These calculated values have been blurred a little, so none is exact

approximate HSE predicts that N on O's site next to Sn on Hf's site in monoclinic HfO2 (P21/c) (remark: the host may rearrange around N_O–Sn_Hf(+5); N_O(+5) may not be converged) has a binding energy (positive if they attract) (N_O(+5) + Sn_Hf(0) → N_O–Sn_Hf(+5)) of 0.56 eV. approximate HSE gives a Mg(Zn)-Ga(Zn) pair in wurtzite OZn (P6₃mc) a binding energy (positive if they attract) (between neutral defects) of 0.2 eV. approximate HSE gives an Y(Zr)-Cl(O) pair in baddeleyite (O₂Zr) (remark: the host may rearrange around Cl_O(+3); the host may rearrange around Y_Zr(+1)) a binding energy (positive if they attract) (Cl_O(+3) + Y_Zr(+1) → Cl_O–Y_Zr(+4)) of 0.65 eV. approximate HSE predicts that an In(Ge)-In(Ge) pair in diamond-cubic Ge has a binding energy (positive if they attract) (In_Ge(-1) + In_Ge(-1) + 2 h⁺ → In_Ge–In_Ge(0)) of 0.08 eV. approximate HSE gives a P(Si)-B(Si) pair in alpha-quartz O₂Si (P3₂21) a binding energy (positive if they attract) (Fermi level at the valence band's top) of -0.01 eV. approximate HSE gives a Cl(O)-Cl(O) pair in Cu₂O (Pn3̄m) (remark: the host may rearrange around Cl_O(-1)) a binding energy (positive if they attract) (Cl_O(-1) + Cl_O(+1) → Cl_O–Cl_O(0)) of 1.03 eV. approximate HSE gives a W(In)-C(O) pair in bixbyite In₂O₃ (Ia3̄) (remark: a level of C_O–W_In may be missing) a binding energy (positive if they attract) (C_O(+2) + W_In(+3) + 2 e⁻ → C_O–W_In(+3)) of 0.94 eV. approximate HSE gives Ag on Zn's site next to a vacancy of Zn in zinc-blende ZnS (F-43m) (remark: Ag_Zn–v_Zn(+1) can rearrange into a lower defect; the host may rearrange around Ag_Zn–v_Zn(+1); Ag_Zn–v_Zn can rearrange into a lower defect; the host may rearrange around v_Zn(+1)) a binding energy (positive if they attract) (Ag_Zn(0) + v_Zn(+1) → Ag_Zn–v_Zn(+1)) of 0.38 eV.